# Predictions of a model fitted to DFT for real and hypothetical materials

Crystal	Symmetry	System	Method	Remark	Result
Dy$_{2}$O$_{2}$GeN$_{2}$	P-3m1	(01-11) face, from the bulk band edges	ML-HSE	4f levels left out	ionization energy 5.75 eV
two-layer NbTe$_{2}$	-	-	ML-r2SCAN+rVV10	this method failed a lab check	separation energy per unit area 0.452 J/m²
PaBa$_{2}$K$_{3}$Se$_{6}$	C2/m	-	ML-HSE	-	predicted VBM–CBM gap 2.90 eV
sodium niobate–Sr$_{0.5}$Ba$_{0.5}$TiO$_{3}$ heterointerface (substrate: SrTiO$_{3}$(001))	-	-	an ML model of a dielectric-dependent hybrid with spin–orbit coupling	this method failed a lab check	VBO (NaNbO$_{3}$ relative to Ba$_{0.5}$Sr$_{0.5}$TiO$_{3}$) -0.43 eV
KSb$_{0.5}$Nb$_{0.5}$O$_{3}$–lead metastannate heterointerface (substrate: KNbO$_{3}$(001))	-	-	an ML model of a dielectric-dependent hybrid with spin–orbit coupling	this method failed a lab check	CBO (PbSnO$_{3}$ relative to KNb$_{0.5}$Sb$_{0.5}$O$_{3}$) -0.49 eV
Cd5Se4S	P3m1	neutral Se vacancy, Se-rich	ML-r2SCAN+rVV10	-	ΔE$_{f}$ 2.68 eV
Ir$_{3}$VCa$_{2}$	P6$_{3}$/mmc	(10-10) face	ML-r²SCAN	-	E$_{surf}$ 1.53 J/m²
V$_{2}$Ge$_{3}$Se$_{15}$	Pmm2	-	ML-r²SCAN	-	incompressibility 19.6 GPa
Bi4FeOS6	P63mc	-	ML-r²SCAN	-	hole effective mass m$_{h}$* 7.3 mₑ
Al$_{3}$NbTi$_{2}$	P2/m	-	ML-r²SCAN	-	Drude plasma energy ħΩ_p 3.64 eV
Ba2MgSi2O7	C2/c	Ag on Ba's site, in the growth that favours it most	ML-r2SCAN with HSE06 band edges	further charges may be stable	E$_{form}$ (E$_{F}$ at midgap) 0.77 eV
amorphous SiO$_{2}$/HfO$_{2}$ gate stack with 75% Sn–25% Nb oxide dipole layer	-	-	ML-r²SCAN	a learned potential made the glass; this method failed a lab check; the HfO2 is largely crystalline	threshold voltage shift -0.092 V
Sc2TaTl	Fm-3m	-	ML-r²SCAN	-	incompressibility 96 GPa
Ni$_{3}$ReSc$_{2}$N$_{3}$O	R-3	-	ML-r²SCAN	-	incompressibility 226 GPa
GeSb4As3	R3m	-	ML-r²SCAN	-	predicted VBM–CBM gap 0.00 eV
NbCu$_{3}$Se$_{2}$S$_{2}$	Cmm2	point defect $\mathrm{H_{i}}$	ML-r2SCAN with HSE06 band edges	further charges may be stable	(0/+) level relative to the valence band maximum 1.19 eV